Surrogate-model predictions

At the estimated r2SCAN+rVV10 level, WN(10-10) on top of MgB2(10-11) shows an interface separation energy of 2.08 J m-2.

At the estimated r2SCAN+rVV10 level, AlAs(100) on top of MgSiAs2(001) shows an interface separation energy of 2.05 J m-2.

At the estimated r2SCAN+rVV10 level, SrS(100) on top of tetragonal ZrO2(100) shows an interface separation energy of 0.7 J m-2.

According to estimated r2SCAN+rVV10, VB2(10-11) on top of ThNi2(10-11) has an interface separation energy of 3.32 J m-2.

According to estimated r2SCAN+rVV10, C2/m Hf2Te(001) on Pm-3n Nb3Sn(100) has an interface separation energy of 1.91 J m-2.

According to estimated r2SCAN+rVV10, CaMg2N2(0001) on top of HgI2(001) has an interface separation energy of 0.47 J m-2.

At the estimated r2SCAN+rVV10 level, Nb3Te(111) on top of CdCl2(0001) (remark: this method failed a lab check: work of separation) shows an interface separation energy of 0.66 J m-2.

According to estimated r2SCAN+rVV10, Ti3SiC2(0001) on top of ZnGeN2(100) (remark: this method failed a lab check: work of separation) has an interface separation energy of 4.21 J m-2.

According to estimated r2SCAN+rVV10, P6222 NbGe2(10-10) on Pmmn Cu3Al(100) has an interface separation energy of 2.44 J m-2.

According to estimated r2SCAN+rVV10, ZnAs(001) on top of BaGeO3(001) has an interface separation energy of 0.67 J m-2.

According to estimated r2SCAN+rVV10, hexagonal Co(10-11) on top of CdCl2(0001) (remark: this method failed a lab check: work of separation) has an interface separation energy of 0.24 J m-2.

According to estimated r2SCAN+rVV10, Fe4N(100) on top of KMgH3(100) (remark: this method failed a lab check: work of separation) has an interface separation energy of 0.54 J m-2.

According to estimated r2SCAN+rVV10, ScAl3N4(010) [wurtzite (11-20)] on top of Sr3V2O8(0001) has an interface separation energy of 1.22 J m-2.

At the estimated r2SCAN+rVV10 level, P-3m1 SiTe2(0001) on P63/mmc Hf(10-10) shows an interface separation energy of 2.82 J m-2.

According to estimated r2SCAN+rVV10, ZrTe3(001) on top of Nb5B6(010) has an interface separation energy of 2.38 J m-2.

According to estimated r2SCAN+rVV10, Cmcm Zr3AlN(001) on Immm CsS(011) (remark: this method failed a lab check: work of separation) has an interface separation energy of 2.12 J m-2.

At the estimated r2SCAN+rVV10 level, Nb5N6(0001) on top of ScS(100) shows an interface separation energy of 1.31 J m-2.

At the estimated r2SCAN+rVV10 level, SrHfO3(001) on top of perovskite CaSnO3(001) shows an interface separation energy of 3.32 J m-2.

According to estimated r2SCAN+rVV10, Zr5Ge3(10-10) on top of TaB(010) has an interface separation energy of 4.65 J m-2.

At the estimated r2SCAN+rVV10 level, HfO2(010) [Pbca] on top of ScNbO4(010) shows an interface separation energy of 2.96 J m-2.

According to estimated r2SCAN+rVV10, Zr(0001) on ZnO(11−20) (wurtzite structure) (remark: this method failed a lab check: a work of adhesion's change between two substrates) has a work of interfacial separation per unit area of 3.85 J m-2.

According to estimated r2SCAN+rVV10, β-W(100) on top of ScB12(110) has an interface separation energy of 5.25 J m-2.

According to estimated r2SCAN+rVV10, La(001) deposited on W2C(101) (remark: this method has passed no lab check, and failed one on pairs that react) has a work of interfacial separation per unit area of 3.29 J m-2.

According to estimated r2SCAN+rVV10, P63/mmc PdTe(10-10) on Fm-3m ZrO2(110) (remark: this method failed a lab check: work of separation) has an interface separation energy of 0.44 J m-2.